{"formula": "amorphous Ta0.62Hf0.2Si0.13Ti0.05O2.31", "xc": "ML-r²SCAN", "remark": "a learned potential made the glass", "static dielectric constant": 15.5}
{"formula": "La2SnBr8", "sg": "C2/m", "case": "(11-1) surface", "xc": "ML-r²SCAN", "surface energy [J/m2]": 0.10}
{"formula": "BaNiSi3", "sg": "P-3m1", "xc": "ML-r²SCAN", "shear modulus [GPa]": 52}
{"formula": "Cu2ZnSnS4 (100)/ScF3 (100)", "xc": "ML-r2SCAN+rVV10 with HSE06 band edges", "valence offset (film less substrate) [eV]": 5.49}
{"formula": "Ca2Pd3Al4Si", "sg": "No. 115", "xc": "ML-r²SCAN", "bulk modulus [GPa]": 91}
{"formula": "TlFeCO4", "sg": "No. 129", "xc": "ML-r2SCAN+U", "hole mass [m_e]": 2.29}
{"formula": "Ti2N4Nb", "sg": "No. 2", "xc": "ML-r²SCAN", "bulk modulus [GPa]": 250}
{"formula": "amorphous S55Sc28La10Al7 oxynitride with 31% N", "xc": "an ML model of a learned potential", "density [g/cm³]": 3.79}
{"formula": "Sb2TeSe3", "sg": "No. 1", "xc": "ML-r2SCAN+rVV10", "electron effective mass [m_e]": 0.31}
{"formula": "KMn2(PO4)3", "sg": "No. 148", "xc": "ML-r2SCAN+U", "predicted band gap [eV]": 1.50}
{"formula": "Zr3TiAu4S4", "sg": "No. 143", "xc": "ML-r²SCAN", "bulk modulus [GPa]": 112}
{"formula": "Tc6Ru4O11", "sg": "P-1", "xc": "ML-r2SCAN+U and HSE06", "static dielectric constant": 18.8}
{"formula": "scandium oxyorthosilicate (Sc2SiO5)", "sg": "No. 14", "xc": "ML-r²SCAN", "electronic permittivity": 3.74}
{"formula": "C8H7InO9", "sg": "P-1", "case": "(010) surface, from the bulk band edges", "xc": "ML-HSE06", "ionization potential [eV]": 7.23}
{"formula": "Rb3Ga2As2", "sg": "No. 71", "xc": "ML-r²SCAN", "plasma frequency [eV]": 2.11}
{"formula": "PdAg2Au3", "sg": "No. 65", "xc": "ML-r²SCAN", "formation energy [eV/atom]": -0.09}
{"formula": "amorphous SiAlOxNy (Si:Al = 58:42, O:N = 63:37)", "xc": "ML-r²SCAN", "remark": "a learned potential made the glass", "formation energy [eV/atom]": -2.23}
{"formula": "TiSe/CdSe (0001) interface", "xc": "ML-r2SCAN with HSE06 band edges", "remark": "this method failed a lab check", "electron barrier [eV]": -0.30}
{"formula": "ZnSc2Ga2O7", "sg": "No. 12", "xc": "ML-r²SCAN", "bulk modulus [GPa]": 166}
{"formula": "CaSn4Te5", "sg": "No. 129", "xc": "ML-r2SCAN+rVV10", "electron effective mass [m_e]": 0.182}
{"formula": "Ba3Sr3In4P8 (100)", "sg": "No. 58", "case": "from the bulk band edges", "xc": "ML-r²SCAN", "ionization potential [eV]": 3.51}
{"formula": "bilayer MgPb2O2I2", "xc": "ML-r2SCAN+rVV10", "remark": "this method failed a lab check", "work of separation [J/m²]": 0.257}
{"formula": "Sr24Y2Ga6Cu3Os4", "sg": "No. 12", "xc": "ML-r²SCAN", "plasma frequency [eV]": 1.39}
{"formula": "Y12Sn5S28", "sg": "P1", "xc": "ML-r2SCAN+rVV10", "static dielectric constant": 16.7}
{"formula": "amorphous SiO2/HfO2 with an oxide layer of 75% Pa and 25% Ti", "xc": "ML-r²SCAN", "remark": "a learned potential made the glass; this method failed a lab check; the HfO2 is largely crystalline", "threshold shift [V]": -0.179}
{"formula": "Na4Y3PdS8", "sg": "No. 166", "xc": "ML-r²SCAN", "formation energy [eV/atom]": -1.73}
{"formula": "BaPbGeS4", "sg": "P212121", "case": "(010) surface", "xc": "ML-r²SCAN", "ionization potential [eV]": 6.03}
{"formula": "AlSb/In0.375Al0.625Sb on In0.5Ga0.5P(001)", "xc": "ML-HSE06 + spin-orbit coupling", "remark": "this method failed a lab check", "hole barrier from the first layer into the second [eV]": -0.28}
{"formula": "Lu3Mn on an amorphous SiO2 substrate", "xc": "ML-r²SCAN", "remark": "a learned potential made the glass; this method failed a lab check", "effective work function [eV]": 3.30}
{"formula": "LaScO3/PbTiO3 on PbTiO3(001)", "xc": "an ML model of a dielectric-dependent hybrid + spin-orbit coupling", "remark": "this method failed a lab check", "hole barrier from the first layer into the second [eV]": -1.02}
{"formula": "Th4TiSn7O24", "sg": "No. 65", "xc": "ML-r²SCAN", "remark": "without LO-TO splitting", "highest zone-center phonon [cm-1]": 753}
{"formula": "Cmcm DyCl3(010) on Fm-3m CrN(100)", "xc": "ML-r2SCAN+rVV10 with HSE06 band edges", "remark": "4f levels left out", "valence offset (film less substrate) [eV]": -3.45}